Surrogate-model predictions

At the ML-predicted r²SCAN+rVV10 level, a film of Fm-3m MgS (100) on P-3m1 CaCd2As2 (0001) shows a W_sep of 0.58 J m⁻².

At the ML-predicted r²SCAN+rVV10 level, AgMg (110) on rutile-type GeO2 (101) (remark: this method failed a lab check: a work of adhesion's change between two substrates) shows a W_sep of 2.67 J m⁻².

At the ML-predicted r²SCAN+rVV10 level, Tl (0001) on VN (001) (remark: this method has passed no lab check, and failed one on pairs that react) shows a W_sep of 0.89 J m⁻².

According to ML-predicted r²SCAN+rVV10, a film of Pm-3m ScPt (111) on Fm-3m VH2 (111) has a W_sep of 2.28 J m⁻².

According to ML-predicted r²SCAN+rVV10, a film of Cmcm Zr3AlN (010) on P6222 NbGe2 (0001) has a W_sep of 4.06 J m⁻².

At the ML-predicted r²SCAN+rVV10 level, a film of P63/mmc Zr3Al3C5 (0001) on P63/mmc WSe2 (0001) (remark: this method failed a lab check: work of separation) shows a W_sep of 1.34 J m⁻².

At the ML-predicted r²SCAN+rVV10 level, a film of Fm-3m Cu (110) on I4/m Ti5Te4 (100) shows a W_sep of 0.97 J m⁻².

According to ML-predicted r²SCAN+rVV10, a film of I4/mcm Nb5Si3 (110) on Pm-3n V3Sb (100) has a W_sep of 4.12 J m⁻².

According to ML-predicted r²SCAN+rVV10, a film of I4/mmm WSi2 (101) on I-42m Ag2BaGeS4 (110) (remark: this method failed a lab check: work of separation) has a W_sep of 1.23 J m⁻².

At the ML-predicted r²SCAN+rVV10 level, a film of Im-3m Ta (100) on Fm-3m LaBi (100) shows a W_sep of 2.31 J m⁻².

At the ML-predicted r²SCAN+rVV10 level, a film of R32 Ni3Se2 (01-12) on Fddd Sc2S3 (001) (remark: this method failed a lab check: work of separation) shows a W_sep of 0.39 J m⁻².

According to ML-predicted r²SCAN+rVV10, a film of I41/amd YSi2 (001) on I4/mmm Y2BiO2 (001) has a W_sep of 2.45 J m⁻².